Learned estimates of DFT results (not calculations)

| Crystal | Space group | Functional | Result |
|---|---|---|---|
| Sr6Ge3B8O4 | Fddd, #70 | ML-HSE06 | electronic dielectric constant 7.37 |
| KTmHgS3 | Cmcm | ML-r2SCAN and r2SCAN+rVV10 | electronic dielectric constant 5.11 |
| Ba2S2O7 | Cm, #8 | ML-HSE06 | electronic dielectric constant 2.58 |
| lutetium lead oxide (LuPb2O4) | C2/c, #15 | ML-r2SCAN and PBEsol+U | electronic dielectric constant 6.10 |
| barium bismuth niobate | I4/mmm, #139 | ML-HSE06 | electronic dielectric constant 5.56 |
| calcium gallium tantalum sulfide (CaGaTaS5) | C2/c, #15 | ML-r2SCAN | electronic dielectric constant 8.2 |
| lithium phosphate | Pmn21, #31 | ML-r2SCAN | electronic dielectric constant 2.44 |
| SrBa2TeO6 | R-3, #148 | ML-r2SCAN | r2SCAN electronic dielectric constant 3.58 |
| RaLiBS3 | P21/c, #14 | ML-HSE06 | electronic dielectric constant 4.16 |
| NaGaBr4 | P21/c | ML-r2SCAN | r2SCAN electronic dielectric constant 2.99 |
| Co8K4P3O22 | R3m, #160 | ML-HSE06, on the structure from r2SCAN+U | HSE06 electronic dielectric constant 4.18 |
| BiFeSbPO6 | C2/c, #15 | ML-HSE06 | electronic dielectric constant 4.40 |
| GeSiB2P4O13 | P1 | ML-HSE06, on the structure from r2SCAN0 | HSE06 electronic dielectric constant 2.64 |
| magnesium strontium manganese oxide (MgSr3Mn4O12) | R-3m, #166 | ML-HSE06, on the structure from r2SCAN | electronic dielectric constant 6.06 |
| Sc2La6Te8SeS3 | P63/m, #176 | ML-HSE06 | electronic dielectric constant 8.6 |
| Cs3Rb2Tm5Ge5O20 | R3 | ML-HSE06 | electronic dielectric constant 3.07 |
| C32H37BrO5 | C2, #5 | ML-HSE06 | electronic dielectric constant 2.63 |
| Rb2PoBr6 | Fm-3m, #225 | ML-HSE06 | electronic dielectric constant 3.79 |
| ZnAlKSbAs | P21, #4 | ML-r2SCAN+rVV10 and PBEsol+U | electronic dielectric constant 9.8 |
| Rb3TeSe2Cl | Cm | ML-r2SCAN | r2SCAN electronic dielectric constant 3.89 |
| yttrium arsenate | I41/amd, #141 | ML-PBE0 | electronic dielectric constant 3.13 |
| Ca2Ge3O8 | C2/m, #12 | ML-HSE06, on the structure from r2SCAN+U | electronic dielectric constant 3.30 |
| Cs5V4H5N6O30 | P1 | ML-r2SCAN | electronic dielectric constant 2.64 |
| palladium iron oxide (Pd2Fe2O7) | Fd-3m, #227 | ML-HSE06 | electronic dielectric constant 8.4 |